formula; symmetry; method; work function [eV]
Rh3Ge3Al4(1 1 0); Im-3m; ML-DFT (r2SCAN); 4.36